Rough figures, taken from calculations and perturbed at random

1. wurtzite GaN [#186], complex of a vacant Ga site and a Cd substitutional on Ga: approximate hybrid DFT (HSE06) (remark: Cd_Ga–v_Ga(+1) can rearrange into a lower defect; the host may rearrange around Cd_Ga–v_Ga(+1); Cd_Ga–v_Ga can rearrange into a lower defect) binding energy (positive if they attract) (Cd_Ga(0) + v_Ga(+1) → Cd_Ga–v_Ga(+1)) 1.35 eV
2. diamond cubic Si, complex of a H interstitial defect and a H interstitial defect: approximate hybrid DFT (HSE06) binding energy (positive if they attract) (H_i(-1) + H_i(+1) → H_i–H_i(0)) 1.97 eV
3. monoclinic HfO2 [P21/c], S on O's site next to W on Hf's site: approximate hybrid DFT (HSE06) (remark: S_O–W_Hf(+6) may not be converged; the host may rearrange around S_O–W_Hf(+6); a level of S_O–W_Hf may be missing) binding energy (positive if they attract) (S_O(+4) + W_Hf(+2) → S_O–W_Hf(+6)) -1.81 eV
4. Si2N2O [Cmc21], Al on Si's site next to O on N's site: approximate hybrid DFT (HSE06) (remark: the host may rearrange around Al_Si–O_N(-2)) binding energy (positive if they attract) (Al_Si(-1) + O_N(-1) → Al_Si–O_N(-2)) -0.32 eV
5. diamond-cubic Ge [#227], complex of a Ge vacancy and substitutional As: approximate hybrid DFT (HSE06) binding energy (positive if they attract) (As_Ge(+1) + v_Ge(-2) → As_Ge–v_Ge(-1)) 1.05 eV
6. tetragonal GeO2, complex of a F substitutional on O and an Al substitutional on Ge: approximate hybrid DFT (HSE06) binding energy (positive if they attract) (Al_Ge(-1) + F_O(+1) → Al_Ge–F_O(0)) 0.68 eV
7. InGaZnO4 [P2/m], Al on Ga's site next to Si on Ga's site, an ordered alloy: approximate hybrid DFT (HSE06) binding energy (positive if they attract) (Al_Ga(0) + Si_Ga(+1) → Al_Ga–Si_Ga(+1)) 0.12 eV
8. 4H-SiC, complex of a Ga substitutional on Si and a Cl substitutional on C: approximate hybrid DFT (HSE06) binding energy (positive if they attract) (Cl_C(-1) + Ga_Si(-1) → Cl_C–Ga_Si(-2)) 0.55 eV
9. HfZrO4 [Pc], Si on Hf's site next to a vacancy of Zr, an ordered alloy: approximate hybrid DFT (HSE06) (remark: Si_Hf–v_Zr(-4) may not be converged; Si_Hf–v_Zr can rearrange into a lower defect; v_Zr can rearrange into a lower defect) binding energy (positive if they attract) (Fermi level at mid-gap) 1.83 eV
10. 2H-MoS2 [P63/mmc], Nb on Mo's site next to a vacancy of S: approximate hybrid DFT (HSE06) binding energy (positive if they attract) (Nb_Mo(-1) + v_S(-1) → Nb_Mo–v_S(-2)) -0.18 eV
11. tetragonal TiSrO3 [#140], complex of a vacant O site and a Fe substitutional on Ti: approximate hybrid DFT (HSE06) (remark: sensitive to the host's soft mode; the perfect host can distort, which the reference lacks) binding energy (positive if they attract) (Fe_Ti(-1) + v_O(+2) → Fe_Ti–v_O(+1)) 0 eV
12. zinc-blende GaAs [F-43m], Cu on Ga's site next to Sn on Ga's site: approximate hybrid DFT (HSE06) binding energy (positive if they attract) (Cu_Ga(-1) + Sn_Ga(+1) → Cu_Ga–Sn_Ga(0)) 0 eV
13. rhombohedral perovskite AlLaO3, complex of a vacant O site and a Si substitutional on Al: approximate hybrid DFT (HSE06) binding energy (positive if they attract) (Si_Al(+1) + v_O(+1) → Si_Al–v_O(+2)) 0.02 eV
14. zinc-blende ZnSe, complex of a vacant Se site and a Cl substitutional on Se: approximate hybrid DFT (HSE06) (remark: the host may rearrange around Cl_Se–v_Se(-1)) binding energy (positive if they attract) (Cl_Se(+1) + v_Se(0) + 2 e⁻ → Cl_Se–v_Se(-1)) 0.9 eV
15. β-Si3N4, complex of a Hf substitutional on Si and a B substitutional on Si: approximate hybrid DFT (HSE06) binding energy (positive if they attract) (B_Si(-1) + Hf_Si(0) → B_Si–Hf_Si(-1)) 0.12 eV
16. β-Ga2O3, complex of the O self-interstitial and an In substitutional on Ga: approximate hybrid DFT (HSE06) binding energy (positive if they attract) (between neutral defects) 0.24 eV
17. cubic Sc2O3 [#206], complex of a Zr substitutional on Sc and a Mg substitutional on Sc: approximate hybrid DFT (HSE06) binding energy (positive if they attract) (Mg_Sc(-1) + Zr_Sc(-1) → Mg_Sc–Zr_Sc(-2)) -0.14 eV
18. rutile SnO2, complex of a Sb substitutional on Sn and a Sb substitutional on Sn: approximate hybrid DFT (HSE06) binding energy (positive if they attract) (Sb_Sn(+1) + Sb_Sn(+1) → Sb_Sn–Sb_Sn(+2)) -0.22 eV
19. alpha-Al2O3 [#167], complex of a Ga substitutional on Al and a Cl substitutional on O: approximate hybrid DFT (HSE06) binding energy (positive if they attract) (Cl_O(+1) + Ga_Al(0) → Cl_O–Ga_Al(+1)) 0.03 eV
20. hexagonal La2O3 [#164], complex of a F substitutional on O and an Al substitutional on La: approximate hybrid DFT (HSE06) binding energy (positive if they attract) (Al_La(-1) + F_O(+1) → Al_La–F_O(0)) 0.83 eV
21. HfSiO4 [I41/amd], Al on Si's site next to B on Si's site: approximate hybrid DFT (HSE06) (remark: Al_Si–B_Si can rearrange into a lower defect) binding energy (positive if they attract) (Al_Si(-1) + B_Si(+1) → Al_Si–B_Si(0)) 0.62 eV
22. h-BN [P63/mmc], B on N's site next to interstitial H: approximate hybrid DFT (HSE06) binding energy (positive if they attract) (between neutral defects) 3.28 eV
23. Cu2O [Pn-3m], Cl on O's site next to interstitial H: approximate hybrid DFT (HSE06) binding energy (positive if they attract) (Cl_O(+1) + H_i(0) → Cl_O–H_i(+1)) 0.98 eV
24. cubic Y2O3, complex of a Si substitutional on Y and a F substitutional on O: approximate hybrid DFT (HSE06) binding energy (positive if they attract) (F_O(0) + Si_Y(-1) → F_O–Si_Y(-1)) 1.3 eV
25. alpha-quartz SiO2 [#154], complex of a Zr substitutional on Si and a Sn substitutional on Si: approximate hybrid DFT (HSE06) binding energy (positive if they attract) (Sn_Si(0) + Zr_Si(0) + h⁺ → Sn_Si–Zr_Si(+1)) -0.04 eV
26. B3 AlAs, complex of a H interstitial defect and a vacant As site: approximate hybrid DFT (HSE06) binding energy (positive if they attract) (v_As(-1) + H_i(-1) → v_As–H_i(-2)) 0.84 eV
27. diamond (C), complex of a H interstitial defect and substitutional Mg: approximate hybrid DFT (HSE06) binding energy (positive if they attract) (Fermi level at mid-gap) 3.74 eV